Properties predicted by machine learning:

| Crystal | Space group | Theory | Remark | Result |
|---|---|---|---|---|
| Al2WO5 | P-1, triclinic | ML-r2SCAN | - | total (electronic + ionic) dielectric constant 14.0 |
| P3121 GeO2(10-10) on Fm-3m CeO2(110) | - | ML-r²SCAN+rVV10 with HSE06 band edges | - | valence-band edge of GeO2 above that of CeO2 -0.51 eV |
| ScNiGa2/germanium(111) | - | ML-r²SCAN with HSE06 band edges | this method failed a lab check | barrier height Φ_Bn 0.38 eV |
| RuAl(110) on BeAl2O4(101) (olivine structure) | - | ML-r²SCAN+rVV10 | this method failed a lab check | work of separation 1.49 J/m² |